Y4NiRu3 (I4/mmm, No. 139); ML-r²SCAN; formation enthalpy -0.3 eV per atom
ScHf3N2 (P-3m1, No. 164); ML-r²SCAN; bulk modulus B 161 GPa
I4/mcm Ni2B(110) on I4/mmm Ba4As2O(001); ML-r²SCAN+rVV10 (remark: this method failed a lab check); work of separation per unit area 1.9 J m⁻²
In0.375Ga0.625As0.9375Sb0.0625–AlSb0.4375As0.5625 heterointerface, pseudomorphic on InAs0.5625P0.4375(001); ML-HSE06 with spin–orbit coupling (remark: this method failed a lab check); conduction band step from In0.375Ga0.625As0.9375Sb0.0625 to AlAs0.5625Sb0.4375 0.9 eV